Estimated by a model fitted to DFT

monoclinic ZrO2, Ca on Zr's site next to Zn on Zr's site by surrogate HSE06 => binding energy (Fermi level at mid-gap) -0.5 eV
rutile GeO2 in P42/mnm, S on O's site next to interstitial F by surrogate HSE06 => binding energy for S_O(+1) + F_i(0) → S_O–F_i(+1) 1.87 eV
zinc-blende GaAs, Zr substituting for Ga directly beside a single Li atom replacing Ga by ML-estimated HSE06 => binding energy in the neutral charge state 1.67 eV
2H-WSe2 in P63/mmc, Cd at a site normally held by W and Cd occupying one W site on neighbouring sites by ML-predicted HSE06 => association energy for Cd_W(-1) + Cd_W(0) → Cd_W–Cd_W(-1) 0.85 eV
bulk 2H-MoS2, complex of Re substituting for Mo and a W atom occupying a Mo site by ML-estimated HSE06 => stabilization energy of the pair in Re_Mo(+1) + W_Mo(0) → Re_Mo–W_Mo(+1) -0.19 eV
θ-Al2O3, Ga_Al-Li_Al complex by ML-estimated HSE06 => binding energy evaluated at mid-gap -0.02 eV
monoclinic HfO2, As atom occupying a Hf site paired with a K_i interstitial by ML-estimated HSE06 => binding energy (positive if they attract) (As_Hf(-1) + K_i(+1) → As_Hf–K_i(0)) 0.7 eV
rock-salt MgO, complex of Ca substituting for Mg and Sc substituting for Mg by ML-predicted HSE06 => neutral binding energy 0.05 eV
diamond-cubic Ge, nearest-neighbor pair of Sn on the Ge site and Co at a Ge site by ML-predicted HSE06 => binding energy with the Fermi level at mid-gap 0.07 eV
Hf0.5Zr0.5O2 in hafnia's polar orthorhombic form, with Hf and Zr in alternate (001) planes, Li interstitial next to the Y_Zr substitutional defect by surrogate HSE06 => reaction energy gain for Y_Zr(-1) + Li_i(-1) → Y_Zr–Li_i(-2) 0.07 eV
α-quartz SiO2, extra, interstitial H atom next to a K interstitial by surrogate HSE06 => pair binding energy (H_i(-1) + K_i(+1) → H_i–K_i(0)) 1.84 eV
Cu2O in Pn-3m, Be atom occupying a Cu site paired with K in place of one Cu atom by surrogate HSE06 => energy gain upon Be_Cu(-1) + K_Cu(0) → Be_Cu–K_Cu(-1) 0.37 eV
rhombohedral LaAlO3 in R-3c, Ge substituting for Al as a nearest neighbour of the Na_La substitutional defect by ML-estimated HSE06 => binding energy associated with Ge_Al(+1) + Na_La(-2) → Ge_Al–Na_La(-1) 0.36 eV
silicon, Cu at an interstitial site and one Sb atom in place of a host Si atom side by side by surrogate HSE06 => binding energy (positive if they attract) (Sb_Si(+1) + Cu_i(0) → Sb_Si–Cu_i(+1)) 0 eV
wurtzite AlN, complex of Mn at an interstitial site and the O-on-N substitution at nearest-neighbour separation by estimated HSE06 => equilibrium binding energy at mid-gap -0.13 eV
β-Si3N4, nearest-neighbour pair of Ti occupying one Si site and substitutional As on the N site by ML-HSE06 => pair binding energy (As_N(0) + Ti_Si(-2) → As_N–Ti_Si(-2)) 0.64 eV
InGaZnO4 in P2/m, 1NN complex of Si on the Zn sublattice with Nb occupying one In site, an ordered alloy by estimated HSE06 => binding energy when E_F lies at mid-gap -0.93 eV
4H-SiC in P63mc, first-neighbour pair formed by Sr substituting for Si and F on the C sublattice by ML-HSE06 => energy released by the reaction F_C(+3) + Sr_Si(-1) → F_C–Sr_Si(+2) 3.99 eV
β-Ga2O3, nearest-neighbor pair of an extra, interstitial Li atom and a Sn atom occupying a Ga site by estimated HSE06 => binding energy when E_F lies at mid-gap -0.39 eV
bixbyite Y2O3, one C atom in an interstitial position next to the P_Y substitutional defect by ML-predicted HSE06 => association energy for P_Y(-2) + C_i(-2) → P_Y–C_i(-4) 0.96 eV
bixbyite In2O3, nearest-neighbour configuration of the S-on-O substitution and Si at a site normally held by In by ML-predicted HSE06 => complex binding energy with E_F at the conduction band's bottom 0.58 eV
diamond, Pt on the C sublattice next to As occupying one C site by ML-estimated HSE06 => neutral complex dissociation energy 3.7 eV
wurtzite BeO in P63mc, As_O-Fe_i pair by estimated HSE06 => binding energy at E_F = mid-gap 1.77 eV
α-SnO in P4/nmm, zirconium replacing a tin atom beside substitutional boron on the tin sublattice by ML-estimated HSE06 => binding energy (positive if they attract) (between neutral defects) 0.14 eV
wurtzite GaN in P63mc, extra Ga atom between lattice sites directly beside C on the Ga sublattice by ML-predicted HSE06 => binding energy of the complex formed via C_Ga(+1) + Ga_i(+1) → C_Ga–Ga_i(+2) 3.26 eV
zinc-blende AlAs, substitutional tantalum on the aluminum sublattice beside carbon replacing an arsenic atom by surrogate HSE06 => binding energy of the neutral pair 1.93 eV
hexagonal La2O3, Zn-on-La substitution paired with substitutional Ge on the La site at nearest-neighbour distance by ML-predicted HSE06 => binding energy (positive if they attract) (Ge_La(+1) + Zn_La(-1) → Ge_La–Zn_La(0)) 0.52 eV
hafnon, HfSiO4, Be at a site normally held by Hf next to substitutional Be on the Hf site by ML-HSE06 => binding energy (positive if they attract) (Fermi level at mid-gap) -1 eV
zinc-blende SiGe in F-43m, B substituting for Ge immediately neighbouring interstitial Co, an ordered alloy by ML-estimated HSE06 => association energy for B_Ge(-1) + Co_i(+1) → B_Ge–Co_i(0) 0.48 eV
cubic GaP, Cl_P-Co_i complex by ML-HSE06 => charge-neutral pair binding energy 0.57 eV
tetragonal SrTiO3 in I4/mcm, Cd on the Sr sublattice in the first coordination shell of substitutional Ca on the Ti site by estimated HSE06 => binding energy (positive if they attract) (Ca_Ti(0) + Cd_Sr(0) → Ca_Ti–Cd_Sr(0)) 0.4 eV